Machine-learning estimates for materials that may not exist (not calculations).

Calculations on Sr3InSe4Br (space group I4/mcm) (at 300 K) with ML-r2SCAN+rVV10 yield a tunnelling percent of conductivity of 40.0. Calculations on YSmRbCsS4 (space group Pmma) (evaluated at temperature T = 300 K) with ML-r2SCAN+rVV10 yield a tunnelling percent of conductivity of 4.8. With ML-r2SCAN+rVV10, we obtain for CdGeAsP (space group Cc) (evaluated at temperature T = 300 K) a tunnelling percent of conductivity of 0.8. Calculations on Y3AgSnS7 (space group P63) (at 300 K) with ML-DFT (r2SCAN) yield a tunnelling percent of conductivity of 22.7. With ML-r2SCAN+rVV10, we obtain for MnRbP (space group P4/nmm) (evaluated at temperature T = 300 K) a tunnelling percent of conductivity of 1.0. With ML-DFT (r2SCAN), we obtain for RuK2Na2O4 (space group C2/m) (evaluated at temperature T = 300 K) a tunnelling percent of conductivity of 9.3. With ML-DFT (r2SCAN), we obtain for Mo2CuO7 (space group P21/c) (evaluated at temperature T = 300 K) a tunnelling percent of conductivity of 34.4. Calculations on FeLiRb2F6 (space group Fm-3m) (evaluated at temperature T = 300 K) with ML-r2SCAN+U yield a tunnelling percent of conductivity of 19.4. With ML-r2SCAN+U, we obtain for LaCu3Co4O12 (space group Ama2) (at 300 K) a tunnelling percent of conductivity of 1.9. With ML-DFT (r2SCAN), we obtain for K2TeO4 (potassium tellurate) (space group Cmce) (evaluated at temperature T = 300 K) a tunnelling percent of conductivity of 25.8. Calculations on MoDySr2O6 (space group P21/c) (evaluated at temperature T = 300 K) with ML-r2SCAN+U yield a tunnelling percent of conductivity of 16.3. With ML-DFT (r2SCAN), we obtain for Na3TaO4 (sodium orthotantalate) (space group C2/m) (evaluated at temperature T = 300 K) a tunnelling percent of conductivity of 21.1.